Machine-learning estimates, not calculations

Compound  Theory  Remark  Result
Ibam Ti6Ge5(110) on P63/mmc AgCoO2(0001)  estimated r2SCAN+rVV10  this method failed a lab check: work of separation  work of separation per unit area 2.64 J/m^2
Fd-3m MgRh2O4(100) on P4/nmm PrOBr(001)  estimated r2SCAN+rVV10  -  work of separation per unit area 1.39 J/m^2
Cu(111) grown on MgV2O6(001)  estimated r2SCAN+rVV10  this method failed a lab check: work of separation  work of separation per unit area 0.84 J/m^2
Fm-3m Au(100) on Fmmm Rb2P3(111)  estimated r2SCAN+rVV10  this method failed a lab check: work of separation  work of separation per unit area 0.93 J/m^2
cubic CuI(100) grown on Xe(110)  estimated r2SCAN+rVV10  -  work of separation per unit area 0.14 J/m^2
CaO(100) grown on RbCl(100)  estimated r2SCAN+rVV10  -  work of separation per unit area 0.37 J/m^2
tetragonal BaTiO3(110) grown on MgMoO4(110)  estimated r2SCAN+rVV10  -  work of separation per unit area 0.8 J/m^2
BaO(100) grown on SrMoO4(101)  estimated r2SCAN+rVV10  -  work of separation per unit area 0.57 J/m^2
Cr(110)/MgTiO3(10−14)  estimated r2SCAN+rVV10  this method failed a lab check: a work of adhesion's change between two substrates  interface separation energy 1.84 J/m^2
PtO2(010) grown on MnS(100)  estimated r2SCAN+rVV10  -  work of separation per unit area 1.63 J/m^2
Pm-3n V3Sn(100) on I4/m Nb5Se4(110)  estimated r2SCAN+rVV10  -  work of separation per unit area 1.92 J/m^2
NbAu2(10-10) grown on Mg3Sb2(01-11)  estimated r2SCAN+rVV10  this method failed a lab check: work of separation  work of separation per unit area 2.05 J/m^2
Nb3B4(001) grown on trigonal Pr2O3(0001)  estimated r2SCAN+rVV10  this method failed a lab check: work of separation  work of separation per unit area 2.1 J/m^2
Mg(0001)/AlN(10−10)  estimated r2SCAN+rVV10  this method failed its lab check  interface separation energy 1.55 J/m^2
RbErO2(10-14) grown on Sn2S3(101)  estimated r2SCAN+rVV10  -  work of separation per unit area 0.4 J/m^2
CoAl(110) on ZnGa2O4(001) (spinel structure)  estimated r2SCAN+rVV10  this method failed a lab check: a work of adhesion's change between two substrates  interface separation energy 1.35 J/m^2